Properties predicted by machine learning (not simulated directly):

ML-HSE06, of the electrons alone, at long wavelengths run on LiNaTiO₃ in R3c finished: refractive index = 1.9
ML-r2SCAN run on KBi(GeO₄)Cl₂ in P2₁2₁2₁ finished: mean longitudinal polar phonon = 32 meV